A fitted model's guesses for materials that may not exist:

compound & symmetry & system & functional & result \\
\hline
SmThCN & R3m & (11-20) surface & ML-DFT-r2SCAN & workfunction 2.46 eV \\
Ba3Mg2Pd3 & P63/mcm & (10-12) surface & an ML model of the study of adsorption in HSE06+D4 (starting from r²SCAN's structures) & CH$_3$ adsorption energy (HSE06+D4) 0.25 eV \\
KCsCN$_2$ & No. 12 & - & ML-GW (G₀W₀@r²SCAN) & estimated E$_{gap}$ 5.46 eV \\
Tl2Ti5O11 & C2/m & - & ML-DFT-HSE06 & high-frequency relative permittivity 4.90 \\